## ScNb$_4$N$_6$(110) surface [#12]
ML-DFT-r2SCAN results
surface energy: 1.65 J/m2

## stack of two MnS monolayers
ML-r2SCAN+rVV10 results
remark: this method failed a lab check
work of adhesion (W$_{ad}$): 0.381 J/m2

## monolayer Bi2Te3 on 1T-TaSe2
ML-r2SCAN+rVV10 results
unrelaxed work of separation W$_{sep}$: 0.27 J/m2

## amorphous As36Sb17Te47
ML-r2SCAN+D3 results
remark: a learned potential made the glass
E$_{form}$: 0.09 eV atom⁻¹